Estimates from a network trained on simulations for possibly hypothetical materials

When MgAg7 [Fm-3m, cubic] is calculated with ML-DFT-r2SCAN, the E_form is -0.05 eV/atom.

We ran ML-DFT-HSE06 on amorphous Ge35.8O49.4N14.8 (remark: a learned potential made the glass) and found that its estimated electronic gap counting tail states is 3.50 eV.